Values estimated by a neural network for known or invented materials (not first-principles results):

| crystal | space group | method | interband ε2 (1 eV) |
|---|---|---|---|
| Ga₂S | P31m | ML-r²SCAN+rVV10 | 25.0 |